Estimated by a model fitted to DFT

We ran estimated HSE06 hybrid DFT on Ge on Al's site next to P on O's site in θ-Al2O3 in C2/m and found that its binding energy of the complex (positive if bound) for p-type limit, E_F = E_v is -1.58 eV.

When a sodium–carbon defect pair (Naᵢ–C(Hf)) in monoclinic HfO₂ is calculated with surrogate HSE06 hybrid DFT, the binding energy of the complex (positive if bound) for (C(Hf)–Naᵢ)•• from C(Hf)• + Naᵢ• is 0.95 eV.

We ran surrogate HSE06 hybrid DFT on a scandium–antimony defect pair (ScSi–SbC) in 4H-SiC and found that its binding energy of the complex (positive if bound) for E_F = E_v + E_g/2 is 0.64 eV.

We ran ML-HSE06 hybrid DFT on a nitrogen–oxygen defect pair (Nᵢ–O(Zr)) in monoclinic ZrO₂ and found that its binding energy of the complex (positive if bound) for (O(Zr)–Nᵢ)× from O(Zr)× + Nᵢ× is 1.92 eV.

We ran surrogate HSE06 hybrid DFT on Ba on Si's site next to Zn on Si's site in HfSiO4 in I41/amd (remark: shallow levels aren't counted) and found that its transition level ε(2−/−) measured from the VBM is 1.88 eV.

When a nitrogen–calcium defect pair (Nᵢ–Ca(Al)) in wurtzite AlN is calculated with estimated HSE06 hybrid DFT (remark: shallow levels aren't counted), the transition level ε(+/2+) measured from the VBM is 1.05 eV.

We ran surrogate HSE06 hybrid DFT on a nitrogen–calcium defect pair (Nᵢ–Ca(Ga)) in wurtzite GaN and found that its binding energy of the complex (positive if bound) for n-type limit, E_F = E_c is -0.18 eV.

When Re migration by the vacancy mechanism in Si in Fd-3m (diamond-cubic, on Si's site, paired with a vacancy of Si, charge 0) is calculated with surrogate r2SCAN meta-GGA, the migration barrier is 1.84 eV.

We ran ML-predicted HSE06 hybrid DFT on a potassium–carbon defect pair (Kᵢ–C(O)) in rhombohedral LaAlO₃ in #167 (remark: shallow levels aren't counted) and found that its transition level ε(+/3+) measured from the VBM is 2.48 eV.

We ran estimated HSE06 hybrid DFT on a vacancy–iron defect pair (VSi–FeSi) in Si₂N₂O in #36 and found that its binding energy of the complex (positive if bound) for (Fe(Si)–V(Si))′′ from Fe(Si)′ + V(Si)′ is 0.55 eV.